Please note that all values here are machine-learned estimates of the indicated method's results, not actual calculations or measurements. Some random noise has been added.

ML-estimated r²SCAN predicts the solute segregation energy (energy with the dopant at its preferred interface site less that with it in the semiconductor) for the O_i defect located at the Ge(100)/SrSi boundary (remark: an idealized interface) to be -2.73 eV.
When interstitial Ni at the junction of amorphous Sc0.6La0.4O1.5 and Si(100) (remark: an idealized interface; a learned potential made the glass) is treated with ML-estimated r²SCAN, the minimum segregation energy (interface minus semiconductor interior, at the most favourable site) is about -0.19 eV.
Within the ML-estimated HSE06 approximation, the complex binding energy (positive = bound) for neutral pair from neutral constituents for an O–Ag defect pair (O_Ge–Agᵢ) in zinc-blende SiGe (F4̄3m, No. 216, ordered alloy) takes the value 1.8 eV.
With exchange and correlation described by ML-estimated HSE06, the binding energy (positive if they attract) (between neutral defects) for the Sc-Sc pair (Sc_Ti–Sc_i) in anatase (titanium dioxide) is 3.9 eV.
Within the ML-estimated HSE06 approximation, the binding energy for neutral pair from neutral constituents (isolated defects minus complex) for an O–Na defect pair (O_i–Na_Si) in zincblende SiGe (chemically ordered alloy) takes the value about 1.5 eV.
Based on ML-estimated HSE06, the defect binding energy (pair and separate parts all uncharged, positive means bound) for the nearest-neighbour pair of one Na atom adsorbed on the sheet and F occupying one S site in single-layer MoS2 is estimated at about 1.2 eV.
The ML-estimated r²SCAN number for the segregation energy (negative when the best interface site is more stable than a site inside the semiconductor) of an interstitial Cr atom at the plane of contact between HfGe2 (C49) and Si(110) (remark: an idealized interface) is -1.8 eV.
Based on ML-estimated r²SCAN+rVV10, the relaxed adhesion energy (work per area to split the interface, minimized over which surface keeps the impurity) for TiAl(101) on baddeleyite-type HfO2(-111) with Mg at a coverage of 0.15 ML where the two meet (remark: this method failed a lab check: a work of adhesion's change between two substrates) is estimated at 1.3 J m⁻².
For Zn$_\text{Si}$–Pd$_\text{i}$ in elemental silicon, the E$_{b}$ (positive if bound) for neutral defects at the ML-estimated HSE06 level of theory is about 1.6 eV.
Next is the Cr(110)-on-baddeleyite-type HfO2(111) interface carrying N at an areal density of 10.3 nm^-2 (remark: not checked against measurements), where ML-estimated r²SCAN puts the relaxed work of separation (impurity left on the energetically preferred surface) at 1.0 J m⁻².
The dopant segregation energy for interstitial Li placed at the NbPt2 (relaxed from COD 1523673)-on-Si(110) interface (remark: an idealized interface), according to ML-estimated r²SCAN, is -1.0 eV.
In the case of an extra W atom between lattice sites at the buried interface of Gd5Si3 (relaxed from COD 1533596)-covered Ge(111) (remark: an idealized interface), the best-site segregation energy from ML-estimated r²SCAN is -5.81 eV.
